Estimated by a model fitted to DFT

We ran ML-estimated HSE06 on interstitial I diffusion in ZnTe [F-43m] (zinc-blende, charge -1) and found that its diffusion barrier is 0.94 eV.
We ran ML-predicted HSE06 on the Mg_Ga-Cr_i pair in wurtzite GaN [P63mc] and found that its binding energy (attraction positive) for Mg_Ga(-1) + Cr_i(+1) → Mg_Ga–Cr_i(0) is 0.9 eV.
We ran ML-predicted HSE06 on the O interstitial and Mn on the Hf sublattice on neighbouring sites in monoclinic HfO2 [P21/c] and found that its binding energy associated with Mn_Hf(-1) + O_i(0) → Mn_Hf–O_i(-1) is 0.59 eV.
When Ga on Hf's site next to Nb on Si's site in hafnon (HfSiO4) is calculated with ML-predicted HSE06, the binding energy (Fermi level at the valence band's top) is 0.17 eV.
When a complex of a substitutional Mg impurity at the La site and an interstitial vanadium atom in A-La<sub>2</sub>O<sub>3</sub> is calculated with surrogate HSE06 hybrid DFT (remark: shallow levels aren't counted), the transition level ε(-/0) measured down from the CBM is 0.96 eV.
When an extra Na atom between lattice sites as a nearest neighbour of the Fe interstitial in α-quartz SiO2 is calculated with estimated HSE06, the Fermi-level-dependent binding energy at mid-gap is -0.28 eV.
We ran ML-r2SCAN on Zn_Ti + V_Ti complex, q = -6 in TiO2 [P42/mnm] (rutile) and found that its long-range migration barrier is 1.58 eV.
When mobile interstitial Nb [+4] in SnO2 (rutile) is calculated with ML-HSE06, the migration barrier is 1.22 eV.
We ran ML-predicted HSE06 on the first-neighbour pair formed by a single Se atom replacing S and C at a site normally held by S in 2H-WS2 [P63/mmc] (remark: shallow levels aren't counted) and found that its ε(0/-1) referenced to the valence band edge is 0.57 eV.
We ran ML-estimated HSE06 on one Sc atom in place of a host In atom in the first coordination shell of Na substituting for In in cubic In2O3 (remark: shallow levels aren't counted) and found that its E_C − ε(-1/-2) is 1.27 eV.
We ran surrogate HSE06 on Mg on Si's site next to Na on Si's site in β-Si3N4 [P63/m] (remark: shallow levels aren't counted) and found that its position of the -2/-3 level above the VBM is 2.3 eV.
We ran ML-predicted HSE06 on a C_O substitution beside Ba replacing a Zn atom in zincite (ZnO) (remark: shallow levels aren't counted) and found that its location of ε(0/-1) above the valence band edge is 2.07 eV.